Rough figures, taken from calculations and perturbed at random.

For monolayer ZrSSe stacked on monolayer platinum ditelluride (remark: unreliable, as it has next to no gap; this method failed a lab check: barrier for holes), approximate r²SCAN+rVV10 with HSE06 band edges gives the valence band discontinuity ΔEv (positive if higher in PtTe2) as 1.5 eV.
Turning to Mo on In's site next to Zn on In's site in bixbyite In2O3 (Ia-3), the approximate r2SCAN meta-GGA minimum computed energy of the pair at 5.08 Å relative to the pair at its shortest separation (total charge +2) amounts to 0.28 eV.
The value we adopt for the approximate r²SCAN (VASP, unrelaxed) change in electron barrier height (ΔΦB,n) of the P-on-Ge defect in atomic layer 5 (site 3, next to 2 Ge and 2 Si atoms) of the Si0.5Ge0.5/amorphous Ti0.50(Si,Ge)0.50 junction, sample 22 is -0.93 eV.
In approximate r2SCAN meta-GGA, the change in band lineup (In0.5Al0.5P minus In0.5Ga0.5P) associated with Sc_Al, Sc_Ga or Sc_In at the In0.5Al0.5P/In0.5Ga0.5P(001) interface (0.78·10¹⁴ at./cm²) is about 0.0 eV.
